{"formula": "interface of zinc sulfide with In0.5Al0.5P, pseudomorphic on InP(001)", "xc": "ML-HSE06 + spin-orbit coupling", "remark": "this method failed a lab check", "conduction band offset (In0.5Al0.5P relative to ZnS) [eV]": 0.05}
{"formula": "Si0.8125Ge0.1875/ZnS0.3125Se0.6875 on Si0.5Ge0.5(110)", "xc": "ML-HSE06 + spin-orbit coupling", "remark": "this method failed a lab check", "conduction band offset (ZnS0.3125Se0.6875 relative to Si0.8125Ge0.1875) [eV]": 0.23}